Estimated by a model fitted to DFT

| Compound | Symmetry | System | Functional | Remark | Result |
|---|---|---|---|---|---|
| 2H-WSe2 | P63/mmc | F on Se's site next to Si on W's site | ML-HSE06 hybrid DFT | - | binding energy (positive if they attract) (between neutral defects) 1.5 eV |
| 4H-SiC | P6₃mc, hexagonal | Sc-O pair (Sc_{C}–Oᵢ) | ML-predicted HSE06 hybrid DFT | shallow levels aren't counted | transition level above valence band (-1/-3) 2.98 eV |
| baddeleyite (ZrO₂) | - | B-La pair (B_{Zr}–La_{Zr}) | ML-estimated HSE06 hybrid DFT | - | binding energy (positive if they attract) (between neutral defects) 1.89 eV |
| hexagonal GaN | - | In-vacancy pair (In_{Ga}–V_{N}) | estimated HSE06 hybrid DFT | - | binding energy (positive if they attract) (In_Ga(0) + v_N(+1) → In_Ga–v_N(+1)) 0.57 eV |